Estimates, from a fitted model

ML-estimated enthalpy of formation [eV/atom]:
Dy2Hf2MgTa2O13: -3.5
HS2La: -1.7
GeBr3: -0.72
ZnIn2F8: -2.7
Mo2Se11: -0.25
Li17La3Pb2O17: -2.3
BaZr0.9Sm0.1O2.9: -3.7
ZnIn (Pm-3m, no. 221): -0.04